Estimated by a model fitted to DFT

ferroelectric orthorhombic hafnium oxide, Se(O)-Sr(Hf) pair by surrogate HSE06 (remark: shallow levels aren't counted) -> E(0/-2) - E_VBM 2.3 eV
beta-gallium oxide (C2/m, no. 12), complex of Cr at an interstitial site and vanadium at an interstitial site by ML-estimated HSE06 (remark: shallow levels aren't counted) -> E(+3/+2) - E_VBM 2.67 eV
cubic Y2O3 (Ia-3), Hf on Y's site next to interstitial C by surrogate HSE06 (remark: shallow levels aren't counted) -> E(+3/+2) - E_VBM 2.42 eV
wurtzite AlN (P63mc), Zn on Al's site next to interstitial N by ML-estimated HSE06 (remark: shallow levels aren't counted) -> E(0/-1) - E_VBM 2.98 eV